Learned estimates of DFT results for possibly hypothetical materials (not first-principles results)

compound, symmetry, method, remark, result
Ag16BaIn16S15Sn16, P2, ML-HSEsol, -, estimated band gap Eg 0.00 eV
LiTlAgInS4, P-1, an ML model of an optimally tuned hybrid with spin-orbit coupling, -, estimated band gap Eg 1.92 eV
PbZr0.25Sn0.75O3–La0.5Y0.5LuO3 heterointerface on Sr0.5Pb0.5Hf0.75Ge0.25O3(001), -, an ML model of a dielectric-dependent hybrid + spin-orbit coupling, this method failed a lab check, valence band lineup (PbZr0.25Sn0.75O3 measured from La0.5Y0.5LuO3) -0.01 eV
H4Ho3LiO7Se, P-1, ML-HSE06 hybrid DFT, -, high-frequency relative permittivity 3.47
"glassy Y–Mg–O–N (27.6 at.% Y, 16.2 at.% Mg, 53.4 at.% O and 2.8 at.% N)", -, ML-r²SCAN with HSE06's shift, a learned potential made the glass; this method failed a lab check, estimated Tauc bandgap Eg 4.11 eV
CaHgO2, R-3m, ML-r²SCAN+rVV10, -, shear modulus G 18.5 GPa
Fe3GaB2, P212121, ML-r2SCAN meta-GGA, -, E_form -0.15 eV per atom
AcSc2Nb3Ge6, Cm, ML-DFT (PBEsol), -, electron-phonon resistivity at 300 K 78 μΩ·cm
"glassy Si–Al–Y–O–N (21.9 at.% Si, 13.4 at.% Al, 3.1 at.% Y, 48.1 at.% O and 13.6 at.% N)", -, an ML model of a learned potential, -, density ρ 2.89 g cm⁻³
Co6O14S7V6, P6_3mc, ML-r2SCAN meta-GGA, -, effective mass of electrons 7.3 m_0
"glassy Si–Ba–W–O (21.5 at.% Si, 6.4 at.% Ba, 5.7 at.% W and 66.4 at.% O)", -, ML-r²SCAN+rVV10, a learned potential made the glass, formation energy E_f -2.90 eV per atom
β-Al0.5Ga1.5O3/β-Al1.25In0.5Ga0.25O3 on β-Al0.25In0.25Ga1.5O3(010), -, an ML model of a dielectric-dependent hybrid + spin-orbit coupling, this method failed a lab check, conduction band lineup (β-Al1.25In0.5Ga0.25O3 measured from β-Al0.5Ga1.5O3) -0.02 eV